Estimates for ideal, clean interfaces

P-3m1 Ba3MgNb2O9(11-20) on Pm-3m PbTiO3(100) by ML-estimated r2SCAN+rVV10 => ideal work of separation (W_sep) 1.8 J/m^2
hexagonal La(0001) grown on La2O2S(0001) by ML-estimated r2SCAN+rVV10 (remark: this method failed a lab check: work of separation) => ideal work of separation (W_sep) 1.3 J/m^2
YRh2(111) grown on TmOI(001) by ML-estimated r2SCAN+rVV10 (remark: this method failed a lab check: work of separation) => ideal work of separation (W_sep) 1 J/m^2
Zn(0001) deposited on MgTiO3(10−14) by ML-estimated r2SCAN+rVV10 (remark: this method failed a lab check: a work of adhesion's change between two substrates) => separation work 0.6 J/m^2